Throughout this document, values are a machine-learned model's estimates of what the named functional would produce, not calculations or measurements. Some random noise has been added.

Based on estimated r2SCAN, the energy of segregation (dopant at the optimal interface site minus dopant in the semiconductor) for the PdCu3/Si(111) interface with one Be atom in place of a host Si atom (remark: an idealized interface) is estimated at -1.7 eV.
The estimated r2SCAN functional places the best-site segregation energy (interface minus semiconductor interior) for interstitial Mn at the boundary between SiGe(110) and a film of Hf5Ge3 (remark: an idealized interface) at -1.8 eV.
Within the estimated r2SCAN approximation, the segregation energy (negative when the best interface site is more stable than a site inside the semiconductor) for N substituting for Ge at the interface of Ge(110) with an overlayer of ZrVSi (remark: an idealized interface) takes the value -4.6 eV.
The entry for an interface between PtZn and Si(001) containing one Co atom in an interstitial position (remark: an idealized interface) records the estimated r2SCAN interfacial segregation energy as about -1.9 eV.
With exchange and correlation described by estimated r2SCAN, the best-site segregation energy for a single Te atom replacing Si at the RhGa/SiGe(110) interface (remark: an idealized interface) is -1.81 eV.
Checked the estimated r2SCAN segregation energy (negative when the best interface site is more stable than a site inside the semiconductor) for an interface between TaN and Ge(001) containing one Pt atom in an interstitial position (remark: an idealized interface) and got about -2.3 eV.
Estimated r2SCAN | P occupying one Si site at the Si(111) face beneath a layer of Er5Si3 (Mn5Si3 type) (remark: an idealized interface) | interfacial dopant segregation energy | -2.0 eV
With the estimated r2SCAN functional, the interface segregation energy (lowest-energy interface site minus semiconductor bulk site) for Te occupying one Si site at the interface that Si(001) forms with amorphous Al0.6Nd0.4O1.5 (remark: an idealized interface; a learned potential made the glass) works out to -0.5 eV.
With exchange and correlation described by estimated r2SCAN, the solute segregation energy (energy with the dopant at its preferred interface site less that with it in the semiconductor) for Mn at an interstitial site in the interfacial region of TiN/Ge(110) (remark: an idealized interface) is -3.5 eV.
Property: bulk-to-interface segregation energy; system: a single S interstitial at the boundary between Si(001) and a film of Ta (remark: an idealized interface); estimated r2SCAN value: -2.09 eV.
Result for the H interstitial at the boundary between Ge(111) and a film of Pt (remark: an idealized interface), estimated r2SCAN level, best-site segregation energy (interface minus semiconductor interior): -0.94 eV.
Estimated r2SCAN minimum segregation energy (interface minus semiconductor interior, at the most favourable site) for interstitial Mn at the interface between TiCu2Al and Si(111) (remark: an idealized interface): about -1.87 eV.
